# Surrogate-model predictions for known or invented materials (not calculations)

When tetragonal MgCu₂As₂ [I4/mmm, tetragonal] is calculated with ML-r²SCAN, the C66 is 10.6 GPa.
We ran ML-r²SCAN on hexagonal Zr₄AlC₂As [P-6m2, hexagonal] and found that its reflectivity for light of wavelength 450 nm is 42.5 %.